According to ML-r2SCAN, Ba$_{10}$Ta$_{4}$P$_{2}$SO$_{24}$ (P$\bar{3}$) (remark: without LO-TO splitting) has an ω$_{max}$(Γ) of 1002 cm⁻¹. According to ML-r2SCAN, SrSm2Rh2O7 (I4/mmm) has a static dielectric constant ε$_{0}$ of 23. According to ML-DD-RSH-CAM, Eu on K's site in KEuP3O9 (P-6c2) (remark: further charges may be stable) has a (-/0) thermodynamic transition level above the valence band edge of 5.1 eV. According to ML-r²SCAN+U, the (10-10) surface of CoSnTeO6 (P-31c) (from the bulk band edges) has an ionization potential of 7.3 eV. At the ML-r2SCAN level, MnZn$_{6}$Ga$_{8}$ (R$\bar{3}$) shows a formation energy per atom of 0.1 eV per atom. According to ML-r²SCAN, quasi-harmonic to first order, Y$_{2}$Ni$_{2}$Mg (Fmm2) has a direction-averaged linear expansion coefficient α$_{L}$(300 K) computed with the r2SCAN functional of 13 ×10⁻⁶ K⁻¹. At the ML-r2SCAN level, Y2Zn2NbN5 (Pm) shows a formation energy per atom of -1.1 eV per atom. According to ML-r²SCAN+rVV10 with HSE06 band edges, a film of tetragonal Sn(110) on hexagonal CaAgP(10$\bar{1}$0) (remark: this method failed a lab check) has an n-type Schottky barrier height of 0.1 eV. According to ML-r2SCAN, CdS(000$\bar{1}$) contacted by Nb$_{2}$AlC has a specific interfacial energy of -0.8 J m-2. According to an ML model of a dielectric-dependent hybrid + spin-orbit coupling, the interface of PbZr$_{x}$Ge$_{1-x}$O$_{3}$ (x = 0.75) with La$_{x}$Y$_{1-x}$LuO$_{3}$ (x = 0.5) on a (001) SrTiO$_{3}$ substrate (remark: this method failed a lab check) has a valence-band offset (PbZr$_{0.75}$Ge$_{0.25}$O$_{3}$ minus La$_{0.5}$Y$_{0.5}$LuO$_{3}$) of 0.2 eV. At the ML-r²SCAN with HSE06's shift level, amorphous Sn55In34Al11 oxide (remark: a learned potential made the glass; this method failed a lab check) shows a predicted Tauc gap of 2.3 eV. According to ML-r2SCAN, a-SiO$_{2}$/a-HfO$_{2}$ (oxide layer: 50% Dy + 50% Zr) (remark: a learned potential made the glass; this method failed a lab check; the HfO2 is largely crystalline) has a threshold voltage shift of -0.23 V. According to ML-HSE06, BaGe$_{2}$O$_{5}$ (Cmce) has a formation energy per atom of -2.1 eV per atom. At the ML-RPBE level, the (112) surface of ReMnB (Pnma) shows an oxygen adsorption energy calculated with the RPBE functional of -0.9 eV. At the ML-r2SCAN level, tungsten containing dissolved boron at 550 kelvin shows a ΔG$_{seg}$ at grain boundaries of -3.4 eV. At the ML-r²SCAN with HSE06 band edges level, Y on In's site in Mg4In2Cu2Se7S (I-42m) (in the growth that favours it most) (remark: further charges may be stable) shows an E$_{form}$ (E$_{F}$ at midgap) of 1.0 eV. At the ML-r2SCAN level, ordered SrSn$_{0.5}$Si$_{0.5}$N$_{2}$ (I$\bar{4}$2m) shows a formation energy per atom of -0.8 eV per atom. At the ML-r²SCAN with HSE06's shift level, amorphous Hf88W12 oxide (remark: a learned potential made the glass; this method failed a lab check) shows a predicted Tauc gap of 4.3 eV. At the ML-r²SCAN+rVV10 with HSE06 band edges level, the cubic Ge(110)/trigonal SrZn$_{2}$P$_{2}$(10$\bar{1}$1) interface shows a valence-band offset (Ge minus SrZn$_{2}$P$_{2}$) of 0.4 eV. According to ML-r2SCAN, K$_{3}$Y$_{2}$ZnBiS$_{7}$ (C2/m) has a high-frequency dielectric constant of 5.2. According to ML-r²SCAN+rVV10 with HSE06 band edges, the orthorhombic Pb$_{3}$O$_{4}$(100)/trigonal SrGeTeO$_{6}$(0001) interface has a valence-band offset (Pb$_{3}$O$_{4}$ minus SrGeTeO$_{6}$) of 0.8 eV. According to ML-r²SCAN+rVV10, amorphous lanthanum magnesium oxynitride (Mg/(La+Mg) = 0.4, N/(N+O) = 0.11) (remark: a learned potential made the glass) has a formation energy per atom (E$_{form}$) of -3.1 eV per atom. According to ML-r2SCAN, In$_{3}$SiO$_{6}$ (R$\bar{3}$) has an intraband plasma energy at the r2SCAN level of 2.9 eV. According to an ML model of a learned potential, amorphous Al$_{0.57}$Si$_{0.35}$Y$_{0.08}$O$_{1.675}$ has a mass density (ρ) of 2.8 g/cm3. According to ML-r²SCAN+U+rVV10, Rb$_{4}$Fe$_{3}$Br$_{3}$Cl$_{8}$ (P$\bar{1}$) has a hole eff. mass of 24 mₑ. According to ML-HSE06 + spin-orbit coupling, Si/Si0.34375Ge0.65625 on Si(110) (remark: this method failed a lab check) has a conduction-band offset (Si$_{0.34375}$Ge$_{0.65625}$ minus Si) of 0.1 eV. According to ML-r2SCAN, LaScSiO5 (P-1) has a high-frequency dielectric constant of 3.8. According to ML-r²SCAN+rVV10, KBaPdTaO$_{6}$ (R3m) has an electron band mass of 0.5 mₑ. At the ML-HSE06 level, SrZnF$_{4}$ (I4/mcm) (remark: without LO-TO splitting) shows an ω$_{max}$(Γ) of 481 cm⁻¹. At the ML-r2SCAN level, amorphous Al$_{0.82}$Ge$_{0.18}$O$_{1.59}$ (remark: a learned potential made the glass) shows a static relative permittivity ε$_{r}$ of 9. According to ML-r²SCAN+rVV10, CuCrTe$_{4}$ (P2/m) has a G of 20 GPa. According to ML-r2SCAN, ordered Rb$_{0.5}$Na$_{0.5}$NbO$_{3}$ (I4$_{1}$) has an electronic part of the relative permittivity at the r²SCAN level of 4.3.